Neural-network predictions (not calculations)

ML-DFT (r2SCAN) gives LaRh2Si2 (I4/mmm) an ω_max of 376 cm^-1. ML-DFT (r2SCAN) predicts that Mg10MnSe3S8 (P3m1) has an ω_max of 407 cm^-1. ML-r2SCAN+U gives Ti2TeO6 (C2/m) an ω_max of 804 cm^-1. ML-r2SCAN+U predicts that MnHgF6 (R-3) has an ω_max of 687 cm^-1. ML-r2SCAN+rVV10 predicts that Cs3BP2 (C2/c) has an ω_max of 1176 cm^-1. ML-DFT (r2SCAN) gives ScGeRu2 (R-3m) an ω_max of 296 cm^-1. ML-DFT (r2SCAN) predicts that Y2ZrO5 (Pnma) has an ω_max of 712 cm^-1. ML-DFT (r2SCAN) gives CaSeO3 (P21/c) an ω_max of 852 cm^-1. ML-DFT (r2SCAN) gives Li3BaMnN3 (R-3) an ω_max of 790 cm^-1. ML-DFT (r2SCAN) predicts that YIr2P2 (I4/mmm) has an ω_max of 459 cm^-1. ML-r2SCAN+U gives BaSrW2O3F9 (Cmcm) an ω_max of 969 cm^-1. ML-r2SCAN+U gives PrBiHf2O7 (P21) an ω_max of 753 cm^-1. ML-DFT (r2SCAN) predicts that RaInF5 (P21/c) has an ω_max of 535 cm^-1. ML-DFT (r2SCAN) gives Mg2BeZn2S5 (I-4m2) an ω_max of 538 cm^-1. ML-DFT (r2SCAN) gives Al4ZnCdTe4S4 (P-1) an ω_max of 477 cm^-1. ML-DFT (r2SCAN) gives Cs3Cu3P2 (R-3m) an ω_max of 387 cm^-1. ML-DFT (r2SCAN) gives LaAgOTe (P4/nmm) an ω_max of 493 cm^-1. ML-DFT (r2SCAN) predicts that Zr4InN (P2/m) has an ω_max of 486 cm^-1. ML-DFT (r2SCAN) predicts that La2Te3O12 (C2/c) has an ω_max of 847 cm^-1. ML-DFT (r2SCAN) gives CaSmSnO3Cl (P4/nmm) an ω_max of 624 cm^-1. ML-DFT (r2SCAN) predicts that AlAgSO (Cm) has an ω_max of 836 cm^-1. ML-DFT (r2SCAN) gives LiKAgF6 (Cm) an ω_max of 615 cm^-1. ML-r2SCAN+rVV10 predicts that BaAcLiBi3 (Pnma) has an ω_max of 292 cm^-1. ML-DFT (r2SCAN) gives YGa3Si4Au3F25 (P21/c) an ω_max of 919 cm^-1. ML-DFT (r2SCAN) gives Gd3OsO7 (Amm2) an ω_max of 810 cm^-1. ML-DFT (r2SCAN) predicts that CuSiO2 (P63/mmc) has an ω_max of 1016 cm^-1. ML-DFT (r2SCAN) gives LiY3GeS7 (P63) an ω_max of 467 cm^-1. ML-r2SCAN+U gives YGaO3 (Cc) an ω_max of 753 cm^-1. ML-DFT (r2SCAN) gives Ca2HoTaO6 (P21/c) an ω_max of 795 cm^-1. ML-DFT (r2SCAN) predicts that YRh2 (Fd-3m) has an ω_max of 253 cm^-1. ML-DFT (r2SCAN) predicts that Y3Hf2Re15Ir2 (C2/c) has an ω_max of 254 cm^-1. ML-r2SCAN+U gives CaGaF5 (C2/c) an ω_max of 678 cm^-1.